Machine-learning estimates, not calculations

[ML-estimated r2SCAN+rVV10] Pnnm InS(010) on Pn-3m Cu2O(111): W_sep = 1.2 J/m2
[ML-estimated r2SCAN+rVV10] W2C(010) (Pbcn)/YAlO3(001) (Pnma) (remark: this method failed a lab check: work of separation): W_sep = 2.5 J/m2
[ML-estimated r2SCAN+rVV10] Co2Al9(001) (P2_1/c)/NbC(100) (Fm-3m): W_sep = 2.4 J/m2
[ML-estimated r2SCAN+rVV10] Ca(111) coating on CrB-type VB(101) (remark: this method has passed no lab check, and failed one on pairs that react): W_sep = 2.4 J/m2
[ML-estimated r2SCAN+rVV10] Ir(100) (Fm-3m)/Ge2Sb2Te5(0001) (P-3m1) (remark: this method failed a lab check: work of separation): W_sep = 2.1 J/m2
[ML-estimated r2SCAN+rVV10] TiSi(001) (Pnma)/NbB2(0001) (P6/mmm): W_sep = 4.2 J/m2
[ML-estimated r2SCAN+rVV10] Pm-3m HoTl(100) on Pm-3m SrTiO3(110) (remark: this method failed a lab check: work of separation): W_sep = 2.2 J/m2
[ML-estimated r2SCAN+rVV10] Y(0001) coating on B-terminated CuAl2-type Ta2B(001) (remark: this method has passed no lab check, and failed one on pairs that react): W_sep = 3.5 J/m2